# Output of a DFT surrogate for materials that may not exist (not simulated directly)

ML-r2SCAN+rVV10 run on amorphous B50Te23Ti23Se4 oxide (remark: a learned potential made the glass) finished: density = 3.59 g/cm³
ML-r2SCAN run on amorphous Co71Ta20Ni9 (remark: a learned potential made the glass) finished: density = 11.38 g/cm³
ML-r2SCAN+rVV10 run on glassy 63.9Al2O3-24.6MgO-11.5GeO2 (mol%) (remark: a learned potential made the glass) finished: density = 3.28 g/cm³
ML-r2SCAN+rVV10 run on glassy 50.4Bi2O3-49.6TiO2 (mol%) (remark: a learned potential made the glass) finished: density = 7.46 g/cm³
ML-r2SCAN+rVV10 run on amorphous Sn51Zn35Ge8Bi6 oxide (remark: a learned potential made the glass) finished: density = 6.32 g/cm³
ML-r2SCAN+rVV10 run on glassy 88.9HfO2-7.2Ta2O5-3.9La2O3 (mol%) (remark: a learned potential made the glass) finished: density = 9.08 g/cm³
ML-r2SCAN+rVV10 run on glassy Sb37Ge12Se51 (remark: a learned potential made the glass) finished: density = 5.17 g/cm³
ML-r2SCAN run on melt-quenched amorphous Co63Ta22B9Fe6 (remark: a learned potential made the glass) finished: density = 11.38 g/cm³
ML-r2SCAN+rVV10 run on amorphous Al58Fe21Hf21 oxide (remark: a learned potential made the glass) finished: density = 5.27 g/cm³
ML-r2SCAN+rVV10 run on amorphous Te76Bi14Nb6Co4 oxide (remark: a learned potential made the glass) finished: density = 5.96 g/cm³
ML-r2SCAN+rVV10 run on glassy Pb45Ti33S22 (remark: a learned potential made the glass) finished: density = 7.62 g/cm³
ML-r2SCAN+rVV10 run on amorphous As60S13Se27 (remark: a learned potential made the glass) finished: density = 4.24 g/cm³
ML-r2SCAN+rVV10 run on glassy Si0.85Al0.15O0.807N0.745 (remark: a learned potential made the glass) finished: density = 2.79 g/cm³
ML-r2SCAN run on melt-quenched amorphous Ca63Zr24B8P5 (remark: a learned potential made the glass) finished: density = 2.40 g/cm³
ML-r2SCAN+rVV10 run on amorphous S68La26Si6 oxide (remark: a learned potential made the glass) finished: density = 3.67 g/cm³
ML-r2SCAN+rVV10 run on glassy 50SiO2-39TiO2-11WO3 (mol%) (remark: a learned potential made the glass) finished: density = 3.18 g/cm³
ML-r2SCAN+rVV10 run on amorphous Si66Ta34 oxide (remark: a learned potential made the glass) finished: density = 4.07 g/cm³
ML-r2SCAN+rVV10 run on amorphous Hf59La41 oxynitride with 49% N (remark: a learned potential made the glass) finished: density = 8.18 g/cm³
ML-r2SCAN+rVV10 run on glassy 57HfO2-25TiO2-18SiO2 (mol%) (remark: a learned potential made the glass) finished: density = 6.82 g/cm³
ML-r2SCAN+rVV10 run on glassy Ge34In2Te64 (remark: a learned potential made the glass) finished: density = 5.46 g/cm³
ML-r2SCAN+rVV10 run on glassy 91In2O3-9P2O5 (mol%) (remark: a learned potential made the glass) finished: density = 6.51 g/cm³
ML-r2SCAN+rVV10 run on glassy 88.3ZnO-6.7Ga2O3-5In2O3 (mol%) (remark: a learned potential made the glass) finished: density = 5.64 g/cm³
ML-r2SCAN+rVV10 run on glassy 73GeO2-27SrO (mol%) (remark: a learned potential made the glass) finished: density = 4.33 g/cm³
ML-r2SCAN+rVV10 run on glassy 27.4Ga2O3-39.5ZnO-33.1CaO (mol%) (remark: a learned potential made the glass) finished: density = 4.63 g/cm³
ML-r2SCAN+rVV10 run on amorphous Zn70Ge13Ti11Ni6 oxide (remark: a learned potential made the glass) finished: density = 5.21 g/cm³
ML-r2SCAN+rVV10 run on glassy 75.8BaO-24.2La2O3 (mol%) (remark: a learned potential made the glass) finished: density = 5.65 g/cm³
ML-r2SCAN run on melt-quenched amorphous Sc33Ta47Si10B10 (remark: a learned potential made the glass) finished: density = 9.41 g/cm³
ML-r2SCAN+rVV10 run on glassy 49TeO2-34PbO-17TiO2 (mol%) (remark: a learned potential made the glass) finished: density = 6.29 g/cm³
ML-r2SCAN run on melt-quenched amorphous Fe49B35Ni16 (remark: a learned potential made the glass) finished: density = 7.23 g/cm³
ML-r2SCAN+rVV10 run on glassy Ga36Ge13Se51 (remark: a learned potential made the glass) finished: density = 4.87 g/cm³
ML-r2SCAN+rVV10 run on glassy 28.2Al2O3-37.2WO3-34.6ZrO2 (mol%) (remark: a learned potential made the glass) finished: density = 5.00 g/cm³
ML-r2SCAN+rVV10 run on glassy Si0.6Al0.4O0.808N0.661 (remark: a learned potential made the glass) finished: density = 2.90 g/cm³